Estimates for ideal, clean interfaces

* trigonal Ge₂As₂Te₅ (0001) with a cubic RuAl (100) overlayer: ML-predicted r²SCAN+rVV10 (remark: this method failed a lab check: work of separation) W_sep 3.07 J/m²
* cubic K₃OI (110) with a hexagonal V₂AlC (0001) overlayer: ML-predicted r²SCAN+rVV10 (remark: this method failed a lab check: work of separation) W_sep 0.51 J/m²